# Approximate values from a learned model (not first-principles results)

With ML-HSE06+SOC, we obtain for the GaAs₀.₆₈₇₅Sb₀.₃₁₂₅/Al₀.₅₆₂₅Ga₀.₄₃₇₅As interface, (001) orientation, at the in-plane lattice constant of GaAs (remark: this method failed a lab check) a VBO (first layer relative to the second layer) of 0.8 eV. With ML-r2SCAN, we obtain for Zr2FeW2 in Immm a shear modulus G of 58 GPa. Calculations on PtLaBa in P-3m1, #164 with ML-r2SCAN yield a shear modulus G of 7 GPa. With ML-r²SCAN+rVV10, we obtain for Pm-3m NiAl(110) on Fm-3m Ir2P(100) (remark: this method failed a lab check) a separation work of 4.9 J/m2.